Estimates, from a fitted model

For each compound: ML-estimated polycrystalline bulk modulus [GPa]; ML-estimated ΔH_f [eV/atom]
Fe6WO12, 199 -1.79
CuSeS$_3$ (Pnma, no. 62), 29.8 -0.09
La2ErAg3Te4S2, 51 -1.28
K4ZnInF9, 44.8 -2.90
Na$_3$Fe$_2$F$_7$, 61 -2.73
LaTi$_4$N$_3$, 169 -1.53
KCl$_{0.9}$Br$_{0.1}$, 17.9 -2.25
Zn$_{0.9}$Fe$_{0.1}$Se, 62 -0.80
Ga$_{0.75}$B$_{0.25}$P, 102 -0.43
AsH$_2$, 8.9 0.12
FeBrO, 32.6 -1.25
Ti0.85V0.15, 105 0.01
NdMn$_6$Sn$_4$Ge$_2$, 71 -0.28
FeRuS$_3$, 112 -0.59
GdPd$_{2.9}$Ni$_{0.1}$B$_{0.35}$, 146 -0.78
Na2Sr6Cu3Te4O22, 102 -2.08
OCl, 6.7 -0.15
Sm3Fe5O12, 157 -2.56
Bi$_3$Cu, 39.5 0.05
Ho$_4$Pt$_3$S$_9$, 85 -1.56
RbGa$_3$O$_5$, 80 -2.22
CaYbSi4N7, 181 -1.53
FeHg, 90 0.17
BaYbGe$_4$N$_7$ (P6$_3$mc, no. 186), 147 -0.70